Approximate values: calculated results with some random noise added.

The predicted segregation energy (from the interior of In0.5Ga0.5As) for interfacial As-site Se in the In0.5Al0.5As/In0.5Ga0.5As(001) heterostructure (areal density 1.44 × 10¹⁴ cm⁻²), using approximate HSE, is about 0.1 eV.
The entry for Ge_Al, Ge_Ga or Ge_In at the In0.5Al0.5P/In0.5Ga0.5P(001) interface (areal density 0.78 × 10¹⁴ cm⁻²) records the approximate r²SCAN segregation energy (from the interior of In0.5Al0.5P) as about -0.01 eV.
Entry for manganese substituted for aluminum or indium at the interface between In0.5Al0.5As and the InP(001) substrate (areal density 1.43 × 10¹⁴ cm⁻²): approximate r²SCAN segregation energy (from the interior of InP) = 0.0 eV.
The predicted segregation energy (from the interior of InP) for zinc substituted for gallium or indium at the interface between In0.5Ga0.5As and the InP(001) substrate (areal density 1.43 × 10¹⁴ cm⁻²), using approximate HSE, is about -0.22 eV.
Entry for magnesium substituted for aluminum or gallium at the interface between AlN and the GaN(0001) substrate (areal density 2.85 × 10¹⁴ cm⁻²): approximate r²SCAN segregation energy (from the interior of AlN) = -0.26 eV.
If you need the segregation energy (from the interior of In0.5Al0.5As) for antimony substituted for arsenic or phosphorus at the interface between In0.5Al0.5As and the InP(001) substrate (areal density 0.72 × 10¹⁴ cm⁻²), approximate r²SCAN gives about -0.07 eV.
Q: What is the approximate HSE segregation energy (from the interior of In0.5Al0.5P) for Mg_Al, Mg_Ga or Mg_In at the In0.5Al0.5P/In0.5Ga0.5P(001) interface (areal density 1.55 × 10¹⁴ cm⁻²)? A: -0.16 eV.
The segregation energy (from the interior of In0.5Al0.5P) obtained with approximate r²SCAN for Sc in place of Al, Ga or In at the interface of In0.5Al0.5P on In0.5Ga0.5P(001) (1.55×10¹⁴ per cm²) is about 0.0 eV.
Approximate r²SCAN segregation energy (from the interior of Ge) for Cl as an interstitial at the interface of Ge on Si(110) (0.8×10¹⁴ per cm²) (remark: another sort of site lies lower): about 0.0 eV.
The table lists the approximate r²SCAN segregation energy (from the interior of GaAs) for P in place of As at the interface of In0.25Ga0.75As on GaAs(001) (1.56×10¹⁴ per cm²) as about -0.04 eV.
